Surrogate-model predictions

| Crystal | Space group | Case | Functional | Remark | Result |
|---|---|---|---|---|---|
| ZnGaInO4 | P2/m | Ti–Cr defect pair (Ti_{Ga}–Cr_{i}), an ordered alloy | estimated DFT-HSE06 | - | binding energy (positive if they attract) (Fermi level at the conduction band's bottom) 0.19 eV |
| c-BN | - | C–Li defect pair (C_{B}–Li_{i}) | ML-predicted DFT-HSE06 | - | binding energy (positive if they attract) (C_B(-1) + Li_i(-1) → C_B–Li_i(-2)) 2.18 eV |
| 4H-SiC | - | In–Sb defect pair (In_{Si}–Sb_{C}) | ML-estimated DFT-HSE06 | - | binding energy (positive if they attract) (In_Si(0) + Sb_C(+1) → In_Si–Sb_C(+1)) 0.71 eV |
| cassiterite (SnO2) | - | B–In defect pair (B_{Sn}–In_{Sn}) | ML-predicted DFT-HSE06 | shallow levels aren't counted | transition level above valence band (0/-1) 1.2 eV |
| α-quartz SiO2 | - | C–Li defect pair (C_{O}–Li_{i}) | ML-predicted DFT-HSE06 | - | binding energy (positive if they attract) (C_O(+2) + Li_i(+1) → C_O–Li_i(+3)) -1.64 eV |
| B4 ZnO | - | Al–P defect pair (Al_{Zn}–P_{O}) | ML-estimated DFT-HSE06 | - | binding energy (positive if they attract) (between neutral defects) 1.67 eV |
| alpha-Al2O3 | R-3c | Ga on Al's site next to interstitial Ni | ML-DFT-HSE06 | - | binding energy (positive if they attract) (Ga_Al(0) + Ni_i(0) → Ga_Al–Ni_i(0)) 0.32 eV |
| alpha-GaN | - | Ba–Y defect pair (Ba_{Ga}–Y_{Ga}) | ML-DFT-HSE06 | - | binding energy (positive if they attract) (between neutral defects) 0.12 eV |
| zircon-type ZrSiO4 | - | Mg–P defect pair (Mg_{Zr}–P_{O}) | ML-estimated DFT-HSE06 | shallow levels aren't counted | transition level below conduction band (-2/-3) 2.54 eV |
| beta-Ga2O3 | - | B–C defect pair (B_{Ga}–C_{O}) | ML-DFT-HSE06 | - | binding energy (positive if they attract) (B_Ga(0) + C_O(-2) → B_Ga–C_O(-2)) 0.22 eV |
| anatase TiO2 | - | Mo–Zn defect pair (Mo_{Ti}–Zn_{Ti}) | ML-estimated DFT-HSE06 | - | binding energy (positive if they attract) (between neutral defects) 4.57 eV |
| monoclinic HfO2 | P21/c | Nb–Li defect pair (Nb_{Hf}–Li_{i}) | estimated DFT-HSE06 | shallow levels aren't counted | transition level above valence band (+2/+1) 3.48 eV |